Approximate values from a learned model for possibly hypothetical materials

When Cr as a dilute alloying solute in fcc cobalt metal is calculated with ML-r²SCAN, the solution energy referenced to the solute's elemental chemical potential is 0.4 eV.
When Yb₃Mn₆Ge₆Pd₃Pt₁₄ in Cmcm, no. 63 is calculated with ML-r²SCAN, the bulk resistivity at room temperature is 53 μΩ·cm.